InAlN2 (Pmc21), Sn on In's site by ML-r²SCAN with HSE06 band edges (remark: further charges may be stable) → charge-state transition level (0/+) under the CBM 0.00 eV
ordered Mg₀.₅Zn₀.₅Se (Pna2₁), Se_{Zn} center by ML-r²SCAN+rVV10 with HSE06 band edges (remark: further charges may be stable) → charge-state transition level (0/+) under the CBM 2.37 eV
Rb₃BiCu₂O₆ (C2/m), Rb_{Cu} center by ML-r²SCAN with HSE06 band edges (remark: further charges may be stable) → charge-state transition level (0/+) under the CBM 1.73 eV
strontium nitrate (Pa3̄), C_{O} center by ML-r²SCAN with HSE06 band edges (remark: further charges may be stable) → charge-state transition level (0/+) under the CBM 3.14 eV
ordered Mg₀.₅Hg₀.₅Se (Pna2₁), Se_{Hg} center by ML-HSE06 hybrid DFT (remark: further charges may be stable) → charge-state transition level (0/+) under the CBM 1.18 eV
Y2HgS4 (Pnma), Zr on Y's site by ML-HSE06 hybrid DFT (remark: further charges may be stable) → charge-state transition level (0/+) under the CBM 0.54 eV
In7GaO12 (C2/c), Cl on O's site by ML-HSE06 hybrid DFT (remark: further charges may be stable) → charge-state transition level (0/+) under the CBM 0.03 eV
Na2LiMoN3 (Pc), N vacancy by ML-HSE06 hybrid DFT (remark: further charges may be stable) → charge-state transition level (0/+) under the CBM 0.79 eV
Cs₅BiMo₄O₁₆ (C2/c), Hᵢ center by ML-r²SCAN with HSE06 band edges (remark: further charges may be stable) → charge-state transition level (0/+) under the CBM 1.41 eV
AgAlSe2 (I-42d), I on Se's site by ML-HSE06 hybrid DFT (remark: further charges may be stable) → charge-state transition level (0/+) under the CBM 0.04 eV
Ag₂HgGeS₄ (I4̄), Vac_{S} center by ML-r²SCAN with HSE06 band edges (remark: further charges may be stable) → charge-state transition level (0/+) under the CBM 0.69 eV
Na₂CuSbS₄ (I4̄), N_{S} center by ML-HSE06 hybrid DFT (remark: further charges may be stable) → charge-state transition level (0/+) under the CBM 1.81 eV
Li2HgGeSeS3 (Cm), interstitial H by ML-r²SCAN with HSE06 band edges (remark: further charges may be stable) → charge-state transition level (0/+) under the CBM 0.18 eV
ScCuS₂ (P2₁/c), P_{S} center by ML-HSE06 hybrid DFT (remark: further charges may be stable) → charge-state transition level (0/+) under the CBM 1.82 eV
In₃ScO₆ (Ia3̄), Hᵢ center by ML-r²SCAN with HSE06 band edges (remark: further charges may be stable) → charge-state transition level (0/+) under the CBM 0.00 eV
CuHg₂AlSe₄ (I4̄), Hᵢ center by ML-HSE06 hybrid DFT (remark: further charges may be stable) → charge-state transition level (0/+) under the CBM 0.00 eV
cobalt diarsenide (P2₁/c), Se_{As} center by ML-r²SCAN with HSE06 band edges (remark: further charges may be stable) → charge-state transition level (0/+) under the CBM 0.00 eV
germanium diselenide (Fdd2), Cr_{Ge} center by ML-HSE06 hybrid DFT (remark: further charges may be stable) → charge-state transition level (0/+) under the CBM 2.24 eV
ordered InAs₀.₂₅P₀.₇₅ (P4̄3m), S_{P} center by ML-r²SCAN+rVV10 with HSE06 band edges (remark: further charges may be stable) → charge-state transition level (0/+) under the CBM 0.01 eV
AgHg₂GaS₄ (I4̄2m), Si_{Ga} center by ML-HSE06 hybrid DFT (remark: further charges may be stable) → charge-state transition level (0/+) under the CBM 0.01 eV
Cr₅SnS₈ (P1), Mg_{Sn} center by ML-HSE06 hybrid DFT (remark: further charges may be stable) → charge-state transition level (0/+) under the CBM 1.11 eV
ordered Hg₀.₅Zn₀.₅S (I4̄2d), Sᵢ center by ML-r²SCAN+rVV10 with HSE06 band edges (remark: further charges may be stable) → charge-state transition level (0/+) under the CBM 1.00 eV
holmium oxysulfide (P3̄m1), Hoᵢ center by ML-r²SCAN with HSE06 band edges (remark: further charges may be stable; 4f levels left out) → charge-state transition level (0/+) under the CBM 0.38 eV
copper gallium oxide (R3̄m), Cl_{O} center by ML-r²SCAN with HSE06 band edges (remark: further charges may be stable) → charge-state transition level (0/+) under the CBM 0.01 eV
Mg₂HgSe₃ (Cc), Ho_{Hg} center by ML-r²SCAN+rVV10 with HSE06 band edges (remark: further charges may be stable; 4f levels left out) → charge-state transition level (0/+) under the CBM 0.02 eV
magnesium orthoborate (R3̄c), Bᵢ center by ML-r²SCAN with HSE06 band edges (remark: further charges may be stable) → charge-state transition level (0/+) under the CBM 2.08 eV
CaYCuTe₃ (Cmcm), Y_{Ca} center by ML-HSE06 hybrid DFT (remark: further charges may be stable) → charge-state transition level (0/+) under the CBM 0.03 eV
CoGeTe (Pbca), Hᵢ center by ML-r²SCAN with HSE06 band edges (remark: further charges may be stable) → charge-state transition level (0/+) under the CBM 0.03 eV
Na₂Re₃S₆ (C2/c), La_{Na} center by ML-HSE06 hybrid DFT (remark: further charges may be stable) → charge-state transition level (0/+) under the CBM 0.55 eV
zinc metaarsenite (P2₁/c), C_{O} center by ML-HSE06 hybrid DFT (remark: further charges may be stable) → charge-state transition level (0/+) under the CBM 3.06 eV
magnesium telluride (P6₃mc), Sc_{Mg} center by ML-r²SCAN+rVV10 with HSE06 band edges (remark: further charges may be stable) → charge-state transition level (0/+) under the CBM 1.01 eV
lutetium tantalate (P2/c), Zr_{Lu} center by ML-HSE06 hybrid DFT (remark: further charges may be stable) → charge-state transition level (0/+) under the CBM 0.76 eV